Output of a DFT surrogate for possibly hypothetical materials.

We ran ML-r2SCAN+rVV10 on amorphous W44Nb34Y22 oxynitride with 50% N (remark: a learned potential made the glass) and found that its density is 6.7 g/cm³.
We ran ML-r²SCAN on Fe0.65Co0.22Zr0.13 amorphous alloy (remark: a learned potential made the glass) and found that its density is 7.7 g/cm³.
We ran ML-r2SCAN+rVV10 on a-Si0.64Al0.24P0.12O1.94 (remark: a learned potential made the glass) and found that its density is 2.3 g/cm³.
When amorphous Fe54Si46 oxynitride with 70% N is calculated with ML-r2SCAN+rVV10 (remark: a learned potential made the glass), the density is 4.2 g/cm³.
We ran ML-r2SCAN+rVV10 on amorphous Ca50Sr31Mo19 oxide (remark: a learned potential made the glass) and found that its density is 4.1 g/cm³.
We ran ML-r2SCAN+rVV10 on a-Zn0.71W0.15Ga0.14O1.37 (remark: a learned potential made the glass) and found that its density is 5.9 g/cm³.
When a-Ti0.13As0.38S0.49 is calculated with ML-r2SCAN+rVV10 (remark: a learned potential made the glass), the density is 3.4 g/cm³.
We ran ML-r2SCAN+rVV10 on a-SiPOxNy (Si:P = 50:50, O:N = 73:27) (remark: a learned potential made the glass) and found that its density is 2.6 g/cm³.
When a-In0.73Zn0.19K0.05Zr0.03O1.37 is calculated with ML-r2SCAN+rVV10 (remark: a learned potential made the glass), the density is 6.5 g/cm³.
We ran ML-r2SCAN+rVV10 on a-Hf0.51Al0.49O1.755 (remark: a learned potential made the glass) and found that its density is 7.0 g/cm³.
We ran ML-r2SCAN+rVV10 on a-Ga0.15Ge0.28Te0.14Se0.43 (remark: a learned potential made the glass) and found that its density is 4.9 g/cm³.
We ran ML-r2SCAN+rVV10 on amorphous In49Hf28Sn23 oxide (remark: a learned potential made the glass) and found that its density is 7.5 g/cm³.
We ran ML-r2SCAN+rVV10 on a-Ti0.65La0.23Nb0.12O1.945 (remark: a learned potential made the glass) and found that its density is 4.7 g/cm³.
When a-SiSrOxNy (Si:Sr = 81:19, O:N = 81:19) is calculated with ML-r2SCAN+rVV10 (remark: a learned potential made the glass), the density is 2.9 g/cm³.
We ran ML-r2SCAN+rVV10 on amorphous Ni68Bi32 oxide (remark: a learned potential made the glass) and found that its density is 7.4 g/cm³.
We ran ML-r²SCAN on Sr0.7Ti0.16Fe0.14 amorphous alloy (remark: a learned potential made the glass) and found that its density is 3.2 g/cm³.